Q: What does ML-r²SCAN+rVV10 give for a cubic BaMoO₃(110)/rhombohedral RbLuO₂(0001) stack (remark: this method failed a lab check)?
A: The work per unit area to separate the interface into two free surfaces is 0.4 J m⁻².

Task: estimate the ML-r²SCAN+rVV10 result for P63/mmc Re(0001) on P42/nmc Nb4O5(201) (remark: this method failed a lab check).
Answer: work per unit area to separate the interface into two free surfaces 3.2 J m⁻²

Q: What does ML-r²SCAN+rVV10 give for a hexagonal PbI₂(0001) [4H polytype]/rhombohedral KErTe₂(0001) stack (remark: this method failed a lab check)?
A: The work per unit area to separate the interface into two free surfaces is 0.2 J m⁻².

Task: estimate the ML-r²SCAN+rVV10 result for I4/mmm K2MgH4(001) on F-43m InP(111)B (remark: this method failed a lab check).
Answer: work per unit area to separate the interface into two free surfaces 0.8 J m⁻²

Task: estimate the ML-r²SCAN+rVV10 result for a hexagonal Ta₅N₆(10-12)/orthorhombic LaYO₃(110) stack (remark: this method failed a lab check).
Answer: work per unit area to separate the interface into two free surfaces 2.4 J m⁻²

Task: estimate the ML-r²SCAN+rVV10 result for a tetragonal BiOBr(001)/cubic InP(100) stack, lattice match 2 (remark: this method failed a lab check).
Answer: work per unit area to separate the interface into two free surfaces 0.3 J m⁻²

Task: estimate the ML-r²SCAN+rVV10 result for a D03 Fe₃Si(111)/rhombohedral Al₂O₃(01-12) stack, lattice match 3 (remark: this method failed a lab check).
Answer: work per unit area to separate the interface into two free surfaces 1.7 J m⁻²

Q: What does ML-r²SCAN+rVV10 give for a cubic LaMg₂(111)/cubic YB₁₂(100) stack (remark: this method failed a lab check)?
A: The work per unit area to separate the interface into two free surfaces is 3.3 J m⁻².

Task: estimate the ML-r²SCAN+rVV10 result for a hexagonal Co(0001)/hexagonal Ru(0001) stack (remark: this method failed a lab check).
Answer: work per unit area to separate the interface into two free surfaces 5.2 J m⁻²

Q: What does ML-r²SCAN+rVV10 give for an orthorhombic ScGe(111)/tetragonal InGaAs₂(001) [zincblende (100)] stack (remark: this method failed a lab check)?
A: The work per unit area to separate the interface into two free surfaces is 1.2 J m⁻².

Q: What does ML-r²SCAN+rVV10 give for Pnma YScO3(001) on R-3m KPrTe2(0001), fit 2 (remark: this method failed a lab check)?
A: The work per unit area to separate the interface into two free surfaces is 0.3 J m⁻².

Q: What does ML-r²SCAN+rVV10 give for a trigonal Cs₂PtC₂(10-10)/hexagonal CdS(10-10) stack (remark: this method failed a lab check)?
A: The work per unit area to separate the interface into two free surfaces is 0.3 J m⁻².

Task: estimate the ML-r²SCAN+rVV10 result for a tetragonal GeO₂(100)/tetragonal Zr₃GeO₈(001) stack (remark: this method failed a lab check).
Answer: work per unit area to separate the interface into two free surfaces 1.6 J m⁻²

Task: estimate the ML-r²SCAN+rVV10 result for a rhombohedral Bi(0001)/cubic PbTe(100) stack (remark: this method failed a lab check).
Answer: work per unit area to separate the interface into two free surfaces 0.4 J m⁻²

Q: What does ML-r²SCAN+rVV10 give for P63/mmc AgCoO2(0001) on I4/mcm Ta5Si3(110) (remark: this method failed a lab check)?
A: The work per unit area to separate the interface into two free surfaces is 3.8 J m⁻².

Task: estimate the ML-r²SCAN+rVV10 result for F-43m SiC(100) on Pmmm KAuO2(011) (remark: this method failed a lab check).
Answer: work per unit area to separate the interface into two free surfaces 3.0 J m⁻²

Task: estimate the ML-r²SCAN+rVV10 result for Pa-3 RuTe2(110) on P63/mmc WSe2(0001) (remark: this method failed a lab check).
Answer: work per unit area to separate the interface into two free surfaces 0.3 J m⁻²

Q: What does ML-r²SCAN+rVV10 give for an α-Ti₃SiC₂(0001)/fcc Cu(100) stack, lattice match 4 (remark: this method failed a lab check)?
A: The work per unit area to separate the interface into two free surfaces is 4.2 J m⁻².

Task: estimate the ML-r²SCAN+rVV10 result for P4/mmm CoPt(001) on I4mm BaSrTi2O6(110) [perovskite (100)] (remark: this method failed a lab check).
Answer: work per unit area to separate the interface into two free surfaces 2.3 J m⁻²

Task: estimate the ML-r²SCAN+rVV10 result for a SiO₂(101) (I-42d)/rhombohedral Bi₂Se₃(0001) stack (remark: this method failed a lab check).
Answer: work per unit area to separate the interface into two free surfaces 0.8 J m⁻²

Q: What does ML-r²SCAN+rVV10 give for a hexagonal Co(10-10)/cubic MgAl₂O₄(100) stack (remark: this method failed a lab check)?
A: The work per unit area to separate the interface into two free surfaces is 1.9 J m⁻².

Task: estimate the ML-r²SCAN+rVV10 result for a cubic PbTe(111)/monoclinic LuNbO₄(22-1) stack (remark: this method failed a lab check).
Answer: work per unit area to separate the interface into two free surfaces 0.4 J m⁻²

Q: What does ML-r²SCAN+rVV10 give for an orthorhombic Co₂Si(001)/cubic La(110) stack (remark: this method failed a lab check)?
A: The work per unit area to separate the interface into two free surfaces is 3.3 J m⁻².

Q: What does ML-r²SCAN+rVV10 give for a bcc Nb(110)/hexagonal BaAg₅(10-10) stack (remark: this method failed a lab check)?
A: The work per unit area to separate the interface into two free surfaces is 2.6 J m⁻².

Q: What does ML-r²SCAN+rVV10 give for a hexagonal MoN(11-20)/orthorhombic antiperovskite Sr₃SiO(010) stack (remark: this method failed a lab check)?
A: The work per unit area to separate the interface into two free surfaces is 1.8 J m⁻².

Q: What does ML-r²SCAN+rVV10 give for a hexagonal Co(0001)/hexagonal GaN(10-10) stack (remark: this method failed a lab check)?
A: The work per unit area to separate the interface into two free surfaces is 2.4 J m⁻².

Q: What does ML-r²SCAN+rVV10 give for P63/mmc Os(10-11) on F-43m BeS(100) (remark: this method failed a lab check)?
A: The work per unit area to separate the interface into two free surfaces is 2.3 J m⁻².

Q: What does ML-r²SCAN+rVV10 give for P4/nmm AgLaOS(001) on C2/m As2Te3(100) (remark: this method failed a lab check)?
A: The work per unit area to separate the interface into two free surfaces is 0.7 J m⁻².

Q: What does ML-r²SCAN+rVV10 give for P42/nmc ZrO2(100) on Pm-3m CsPbCl3(100) (remark: this method failed a lab check)?
A: The work per unit area to separate the interface into two free surfaces is 0.8 J m⁻².

Task: estimate the ML-r²SCAN+rVV10 result for a cubic LaH₂(111)/rhombohedral Al₂O₃(01-12) stack (remark: this method failed a lab check).
Answer: work per unit area to separate the interface into two free surfaces 1.3 J m⁻²

Q: What does ML-r²SCAN+rVV10 give for a rhombohedral RbNdS₂(0001)/cubic SrTiO₃(110) stack (remark: this method failed a lab check)?
A: The work per unit area to separate the interface into two free surfaces is 0.3 J m⁻².

Task: estimate the ML-r²SCAN+rVV10 result for a cubic ZrRh₃(110)/tetragonal ZrO₂(100) stack, lattice match 2 (remark: this method failed a lab check).
Answer: work per unit area to separate the interface into two free surfaces 2.5 J m⁻²